Approximate values from a learned model for known or invented materials (not first-principles results).

trigonal Hf3CN2 (P-3m1), (10-12)-oriented surface; an ML model of the study of adsorption in HSE06 (starting from r2SCAN's structures); H adsorption energy (HSE06) -0.39 eV
orthorhombic MnVAs2Rh2O2 (Cmmm); ML-r2SCAN+rVV10; estimated E_gap 0.00 eV
TiMnPd6 (P4/mmm); ML-r²SCAN; ρ(300 K) 19.8 μΩ cm
Sc2AlC2 (C2/m), (010) surface; ML-RPBE; RPBE-calculated hydrogen adsorption energy ΔE_H* -0.88 eV
BiGaO3/KNbO3 (substrate: LSAT(001)); an ML model of a dielectric-dependent hybrid + spin-orbit coupling (remark: this method failed a lab check); valence-band offset (BiGaO3 minus KNbO3) 0.91 eV
rhombohedral zinc scandium gallium oxide (Zn3ScGaO6) (R3m), for T = 300 K; ML-r²SCAN; isotopically pure lattice thermal conductivity 21.7 W m-1 K-1
a-Ga0.62Ta0.38O1.02N0.574; ML-r²SCAN (remark: a learned potential made the glass); estimated band gap Eg including band-tail states 2.68 eV
tetragonal V4Ni3Se3S2 (P4_2/nbc); ML-r²SCAN; direction-averaged coefficient of linear thermal expansion (CLTE) at 300 K 14.3 10⁻⁶/K
a-Ge33As19Te35Se13; an ML model of a learned potential; density ρ 4.99 g cm⁻³
CoSn2/InAlAs2(001) Schottky contact; ML-r2SCAN with HSE06 band edges (remark: this method failed a lab check); Ec − EF at the interface 0.60 eV
cubic aluminum iron antimonide (AlFe2Sb) (Fm-3m), (100)-oriented surface; ML-r²SCAN; work function Φ 4.30 eV
orthorhombic Ba-Zn-Ga compound Ba4ZnGa3 (Pmm2); ML-r²SCAN; Drude plasma frequency 2.20 eV
monoclinic Sc4BiPSe2 (P2/m); ML-r²SCAN; Drude plasma frequency 3.47 eV
tetragonal Ba-Au-Zn-Ga compound Ba2Au4ZnGa3 (P-4m2); ML-r²SCAN; bulk modulus K 68 GPa
amorphous Y52Si48 oxide; ML-r²SCAN (remark: a learned potential made the glass); energy of formation -3.40 eV atom⁻¹
tetragonal Mg2SnGeP4 (I-4), Sn-site Ir; an ML model of the study of a defect (r2SCAN, against HSE06's band edges, with one trapped carrier's self-interaction removed) (remark: further charges may be stable); defect formation energy at mid-gap under the most favorable growth conditions 3.40 eV
orthorhombic Fe-Cu-Zn compound FeCu6Zn5 (Cmmm), (100)-oriented surface; ML-r²SCAN; work function Φ 4.69 eV
trigonal zinc cadmium telluride (ZnCdTe2) (P3m1), interstitial C, in the growth limit that most favours this defect; ML-r2SCAN+rVV10 with HSE06 band edges (remark: further charges may be stable); E_form (EF at midgap) 4.84 eV
tetragonal lithium strontium titanium selenide (Li2SrTiSe4) (I-42m); ML-GW (G0W0@r2SCAN); estimated E_gap 3.04 eV
film of Cu(111) on Mo-terminated SrMoO3(001) (cubic perovskite structure); ML-r2SCAN+rVV10 (remark: this method failed a lab check); reversible work per unit area to separate the interface into two free surfaces 1.69 J/m2
Y6CaTe3S2 (C2/m); ML-r2SCAN+rVV10; bulk modulus K 69 GPa
triclinic C7H6BFO2 (P-1); ML-r2SCAN+rVV10; hole effective mass mh* 5.2 mₑ
orthorhombic manganese tungsten boride (MnWB2) (Pmmm), (103)-oriented surface; ML-r²SCAN; work function Φ 4.73 eV
Cu2Al3Si (P4mm); ML-r2SCAN, quasi-harmonic to first order; mean linear thermal expansion coefficient at 300 K from r2SCAN 13.8 10⁻⁶/K
cubic Ta-Nb-Pd compound TaNb6Pd (Pm-3); ML-r²SCAN; estimated E_gap 0.00 eV
orthorhombic Zn5Te4S (Imm2), Zn-site Li, in the growth limit that most favours this defect; ML-r2SCAN+rVV10 with HSE06 band edges (remark: further charges may be stable); E_form (EF at midgap) -0.28 eV
TiLa3 on an a-ZrO2 substrate; ML-r²SCAN (remark: a learned potential made the glass; this method failed a lab check); effective work function of the metal on the dielectric 3.58 eV
trigonal yttrium molybdenum nitride (YMo2N3) (P-3), V_{N} migration, path: the easiest; ML-r2SCAN on a learned potential's paths; migration barrier 2.09 eV
Sr0.5Pb0.5TiO3/SrZr0.5Sn0.5O3 on GdScO3(001); an ML model of a dielectric-dependent hybrid + spin-orbit coupling (remark: this method failed a lab check); valence-band offset (Sr0.5Pb0.5TiO3 minus SrZr0.5Sn0.5O3) 1.69 eV
orthorhombic TeNb2O6 (Pnma); ML-r2SCAN+D4; shear elastic modulus 50 GPa
triclinic CaNb2V6Bi2O18 (P-1), for T = 300 K; ML-r2SCAN+U; isotopically pure lattice thermal conductivity 3.01 W m-1 K-1
tetragonal strontium calcium silicide (SrCaSi) (P4/nmm), for T = 300 K; ML-r²SCAN; isotopically pure lattice thermal conductivity 2.56 W m-1 K-1